Estimates, from a fitted model

For each compound: ML-estimated bandgap [eV]; ML-estimated θ_D [K]; ML-estimated mean atomic volume [Å³]; ML-estimated shear modulus [GPa]; ML-estimated bulk modulus [GPa]
Ta2BaAs2O11 | 3.85 355 14.97 44.8 61
Be0.75Mg2.25Sb2 | 0.74 262 24.1 20.9 43.7
GeS0.92In0.08 (Pnma) | 1.54 259 21.8 19.8 32.5
In3CdMg7Na3Te14 | 1.98 169 32.9 10.8 29.3
Cr0.81Ir0.19O2 | 0.46 614 9.82 100 251
O0.2B0.8 | 3.26 1298 7.54 177 203
NaCdSb | 0.50 179 27.0 13.5 30.8
Co3Al2Si6O18 (P6/mcc) | 4.35 646 11.33 66 129
Rb2I6Se | 1.27 109 41.1 5.8 13.6
CdAu0.05Al0.95Cl4 | 4.07 162 28.2 6.5 13.9
SnTa0.85B0.15Ir | 1.31 279 18.87 76 181
CrTlCaS3 | 1.28 259 21.6 29.5 52
La1.85Pr0.15VCoO6 | 0.38 407 12.15 59 151
Ag5Se1.5Te0.5Cl | 0.90 142 21.8 11.6 48.8
SrTi4Zn3O12 | 3.06 589 10.61 98 193
B3.68Br0.32C | 2.87 1017 8.88 147 156